Rough figures, taken from calculations and perturbed at random

{"compound": "4H-SiC", "space_group": "P63mc", "system": "Be–O defect pair (Be_{Si}–O_{C})", "method": "approximate HSE", "pairing energy for (Be_{Si}-O_{C})[0] formed from Be_{Si}[2-] + O_{C}[2+] (positive = bound) [eV]": 3.32}
{"compound": "HfO2", "space_group": "P21/c", "system": "diffusion of interstitial Au, monoclinic, q=-1", "method": "approximate r²SCAN", "remark": "The r2SCAN search in 96 sites also met a path whose top is at only about 1.6 eV", "migration energy for two-dimensional diffusion in the (1 0 0) plane [eV]": 2.42}